Machine-learning estimates, not calculations

## Mg2Sn(110)/Li2AgSb(100) interface
ML-r²SCAN+rVV10 results
work of separation: 1 J/m²

## Fm-3m Cu(111) on Pm-3m VIr3(110)
ML-r²SCAN+rVV10 results
work of separation: 4 J/m²

## Fe(111)/CuAu(001) interface
ML-r²SCAN+rVV10 results
work of separation: 3.8 J/m²

## Im-3m W(110) on Pnma Cr3C(001)
ML-r²SCAN+rVV10 results
work of separation: 6.1 J/m²

## SrSn(010)/BeF2(10-10) interface
ML-r²SCAN+rVV10 results
remark: this method failed a lab check: work of separation
work of separation: 1.1 J/m²

## WC(10-10)/PtSe2(0001) interface
ML-r²SCAN+rVV10 results
work of separation: 0.6 J/m²

## HfTe3(001)/ZnF2(100) interface
ML-r²SCAN+rVV10 results
remark: this method failed a lab check: work of separation
work of separation: 0.2 J/m²

## Y(0001) on a Sr-ended SrHfO3(010) substrate
ML-r²SCAN+rVV10 results
remark: this method failed a lab check: a work of adhesion's change between two substrates
work of separation: 1.5 J/m²

## SnNb2O6(100)/Ba3MgNb2O9(0001) interface
ML-r²SCAN+rVV10 results
work of separation: 1.1 J/m²

## Bi(01-12)/CaZrO3(100) interface
ML-r²SCAN+rVV10 results
remark: this method failed a lab check: work of separation
work of separation: 0.5 J/m²

## Ti2InN(0001)/NdS2(100) interface
ML-r²SCAN+rVV10 results
remark: this method failed a lab check: work of separation
work of separation: 2.6 J/m²

## Pm-3m AuZn(110) on F-43m Li2AgSb(110)
ML-r²SCAN+rVV10 results
remark: this method failed a lab check: work of separation
work of separation: 1.7 J/m²

## LaPd3(110)/NaBr(110) interface
ML-r²SCAN+rVV10 results
remark: this method failed a lab check: work of separation
work of separation: 1.1 J/m²

## Pd3Sn(111)/RuGa2(010) interface
ML-r²SCAN+rVV10 results
remark: this method failed a lab check: work of separation
work of separation: 3 J/m²

## WN(0001)/Al(110) interface
ML-r²SCAN+rVV10 results
work of separation: 4.3 J/m²

## B13C2(01-12)/Bi2Al4O9(010) interface
ML-r²SCAN+rVV10 results
remark: this method failed a lab check: work of separation
work of separation: 1.2 J/m²